Estimates for ideal, clean interfaces

a CuInSe2 (110)/Tl2PtCl6 (100) stack was studied in ML-predicted r²SCAN+rVV10, where its work of separation equals 0.26 J m-2. P21/m Bi2In4S9(100) on F-43m GaP(110) was studied in ML-predicted r²SCAN+rVV10, where its work of separation equals 0.69 J m-2. Within ML-predicted r²SCAN+rVV10, a Fe3Si (110)/Pt (100) stack is found to have a work of separation of 5.27 J m-2. a 1T'-MoTe2 (001)/KErS2 (10-14) stack was studied in ML-predicted r²SCAN+rVV10 (remark: this method failed a lab check: work of separation), where its work of separation equals 0.32 J m-2. a WN (10-10)/MgB2 (10-11) stack was studied in ML-predicted r²SCAN+rVV10, where its work of separation equals 2.08 J m-2. Within ML-predicted r²SCAN+rVV10, a CaNb2O6 (100)/TlBr (110) stack is found to have a work of separation of 0.93 J m-2. Within ML-predicted r²SCAN+rVV10, a FePd (001)/InBi (001) stack is found to have a work of separation of 1.92 J m-2. a NbGe2 (0001)/BaMoO3 (111) stack was studied in ML-predicted r²SCAN+rVV10, where its work of separation equals 2.91 J m-2. a CoAl (110)/BiOCl (001) stack was studied in ML-predicted r²SCAN+rVV10 (remark: this method failed a lab check: a work of adhesion's change between two substrates), where its work of separation equals 0.44 J m-2. a SrSb2O6 (11-20)/Al4CO4 (110) stack was studied in ML-predicted r²SCAN+rVV10, where its work of separation equals 2.28 J m-2. Fm-3m Au(100) on Fm-3m Co2MnSi(111) was studied in ML-predicted r²SCAN+rVV10, where its work of separation equals 3.18 J m-2. an In (101)/SrTl (100) stack was studied in ML-predicted r²SCAN+rVV10, where its work of separation equals 1.38 J m-2. Within ML-predicted r²SCAN+rVV10, a Cd (0001)/Li2CO3 (001) stack (remark: this method failed a lab check: a work of adhesion's change between two substrates) is found to have a work of separation of 0.37 J m-2. a Mo (100)/Sr4P2O (101) stack was studied in ML-predicted r²SCAN+rVV10 (remark: this method failed a lab check: work of separation), where its work of separation equals 1.74 J m-2. Pm-3m CoGa(110) on Fd-3m YNi2(100) was studied in ML-predicted r²SCAN+rVV10, where its work of separation equals 3.19 J m-2. a Cu3Au (111)/Fe3C (010) stack was studied in ML-predicted r²SCAN+rVV10, where its work of separation equals 3.45 J m-2. Within ML-predicted r²SCAN+rVV10, Ba(110) on BaWO4(001) (scheelite structure) (remark: this method failed a lab check: a work of adhesion's change between two substrates) is found to have a work of separation of 0.64 J m-2. a Ni2In3 (10-10)/BeF2 (10-11) stack was studied in ML-predicted r²SCAN+rVV10 (remark: this method failed a lab check: work of separation), where its work of separation equals 0.53 J m-2. Within ML-predicted r²SCAN+rVV10, a W2B (101)/CaIn2P2 (0001) stack (remark: this method failed a lab check: work of separation) is found to have a work of separation of 2.5 J m-2. a Bi2MoO6 (100)/NaCl (100) stack was studied in ML-predicted r²SCAN+rVV10, where its work of separation equals 0.47 J m-2. a Ti6O (10-10)/La2Si2O7 (001) stack was studied in ML-predicted r²SCAN+rVV10 (remark: this method failed a lab check: work of separation), where its work of separation equals 1.84 J m-2. Within ML-predicted r²SCAN+rVV10, a TiSi2 (010) [Fddd]/SrIn2P2 (0001) stack (remark: this method failed a lab check: work of separation) is found to have a work of separation of 1.7 J m-2. Within ML-predicted r²SCAN+rVV10, Pm-3m LaCd(100) on R-3c GaF3(01-12) (remark: this method failed a lab check: work of separation) is found to have a work of separation of 2.83 J m-2. Within ML-predicted r²SCAN+rVV10, a Mo (111)/KHoS2 (10-11) stack (remark: this method failed a lab check: work of separation) is found to have a work of separation of 1.5 J m-2. Y(0001) on SrMoO3(110) (cubic perovskite structure) was studied in ML-predicted r²SCAN+rVV10 (remark: this method has passed no lab check, and failed one on pairs that react), where its work of separation equals 3 J m-2. Within ML-predicted r²SCAN+rVV10, P4/mmm TiAl(110) on R-3m AgScO2(01-12) (remark: this method failed a lab check: work of separation) is found to have a work of separation of 2.15 J m-2. Within ML-predicted r²SCAN+rVV10, a Pt2Si (112)/Fe3O4 (100) stack is found to have a work of separation of 1.85 J m-2. Within ML-predicted r²SCAN+rVV10, a ZrTe (10-10)/CaMg2As2 (0001) stack (remark: this method failed a lab check: work of separation) is found to have a work of separation of 0.53 J m-2. Within ML-predicted r²SCAN+rVV10, an InPO4 (011)/Cu2ZnSnS4 (100) stack is found to have a work of separation of 1.21 J m-2. a Co2FeAl (100)/Cu3Al (001) stack was studied in ML-predicted r²SCAN+rVV10, where its work of separation equals 3.46 J m-2. Within ML-predicted r²SCAN+rVV10, a Pd2Ge (10-10)/TaC (100) stack is found to have a work of separation of 2.13 J m-2. Within ML-predicted r²SCAN+rVV10, a Co2MnSi (111)/ZnWO4 (110) stack (remark: this method failed a lab check: work of separation) is found to have a work of separation of 2.22 J m-2.